Approximate values from a learned model for real and hypothetical materials (not simulated directly):

interface between CuZn(110) and TiO2-ended BaTiO3(001) by ML-r2SCAN+rVV10 with HSE06 band edges -> E_c − E_F at the interface 0.0 eV
Pr2Pd3Ge5 [Ibam], (011) surface by an ML model of the study of adsorption in HSE06 (starting from r2SCAN's structures) -> energy of adsorption of OH from the Heyd–Scuseria–Ernzerhof (HSE06) functional -0.7 eV
Hf2SeS3 [C2/m], Cl on Se's site by ML-DD-RSH-CAM (remark: further charges may be stable) -> (+1/0) level relative to the valence band maximum 1.7 eV
(10-10)-oriented hexagonal CdO3Sr3 surface [P63/m] by ML-r2SCAN meta-GGA -> surface formation energy 0.6 J/m²
monoclinic KLiPbS2 [C2/m], neutral sulfur monovacancy, at the S-rich extreme by ML-r2SCAN+rVV10 -> defect formation enthalpy ΔH_f 2.8 eV
Al0.76Lu0.13La0.08Nb0.03O1.53 glass by ML-r2SCAN with HSE06's shift (remark: a learned potential made the glass; this method failed a lab check) -> predicted Tauc gap 5.0 eV
AlN(0001) covered by CuAl2 by ML-r2SCAN meta-GGA -> specific interface energy γ_i 1.6 J/m²
(110)-oriented cubic CuNb2Re surface [Fm-3m] by ML-RPBE -> DFT-RPBE adsorption energy E_ads of O -2.0 eV
orthorhombic Ag3Al6Ca8Cu2Mg7 [Pmm2] by ML-r2SCAN meta-GGA -> free-carrier plasma frequency 3.7 eV
Cr3Ti electrode on ZrO2, with 7 interfacial O atoms per nm² by ML-r2SCAN meta-GGA (remark: a learned potential made the glass) -> rigid work of separation 3.4 J/m²
interface between Rh(111) and Ta-ended Ta2N(10−11) by ML-r2SCAN+rVV10 (remark: this method failed a lab check) -> work of separation W_sep 5.7 J/m²
monoclinic Cs2NaO6Pt2V [C2/m] by ML-r2SCAN+rVV10 -> heat of formation -1.7 eV/atom